Output of a DFT surrogate

With ML-r2SCAN, we obtain for aluminum orthoniobate in I4̄, tetragonal a high-frequency dielectric constant of 2.3.
With ML-HSE06, we obtain for the (0 1 0) facet of KTl₃UO₅ in Cm, monoclinic (from the bulk band edges) a valence band maximum below the vacuum level of 4.9 eV.
Calculations on Ta5V in Cmmm with ML-r2SCAN yield an αV/3 at room temperature of 7 ppm/K.
Calculations on an interstitial H atom (Hᵢ) in Ag₂GeS₃ in Cmc2₁, orthorhombic with an ML model of the study of a defect (r²SCAN, against HSE06's band edges) (remark: further charges may be stable) yield an E_form (mid-gap Fermi level, growth conditions favoring the defect) of 1.0 eV.
Calculations on Ac3CoInS7 in P63 with ML-r2SCAN yield a mh* of 5 m_0.
Calculations on Ba₃Te₂O₉ in R3̄c, rhombohedral with ML-HSE06 yield an estimated bandgap of 4.6 eV.
With ML-r2SCAN, we obtain for lanthanum dissolved at low concentration in copper a dissolution energy from the elemental solute of 2.3 eV.
Calculations on an In₀.₅₆₂₅Al₀.₄₃₇₅As₀.₈₇₅P₀.₁₂₅/In₀.₇₅Al₀.₀₆₂₅Ga₀.₁₈₇₅P heterostructure, strained to InAs₀.₆₂₅P₀.₃₇₅ (110) with ML-HSE06 + SOC (remark: this method failed a lab check) yield a conduction band discontinuity ΔEc (positive if higher in the second layer) of -0.1 eV.